Estimates, from a fitted model

Columns: ML-estimated bandgap [eV]; ML-estimated bulk modulus [GPa]
Ba₂GdTlTe₅ | 0.97 29.2
CsH3(SO3)2 | 6.60 13.9
Ga₆S₇ | 2.63 35.1
Ru₀.₉₄Ta₀.₀₆O₂ | 0.62 274
BaNdAgTe2S | 1.67 42.8
NbSb₂H₆ [R3, no. 146] | 1.97 20.3
Sr0.94Ag0.06S | 3.80 55
Sr₄Fe₂BiBrO₈ | 2.05 89